Within ML-r2SCAN+rVV10 with HSE06 band edges, the interface between RuAl(110) and ZnAl2O4(001) is found to have a Schottky barrier height for electrons of 2.51 eV. the interface between Rh(111) and LiYF4(101) was studied in ML-r2SCAN+rVV10 with HSE06 band edges, where its Schottky barrier height for electrons equals 4.65 eV.